Q: What does ML-r2SCAN+rVV10 give for a-Sr31.4Ge10.3Ca3.1O55.2 (remark: a learned potential made the glass)?
A: The Young's modulus of elasticity is 58 GPa.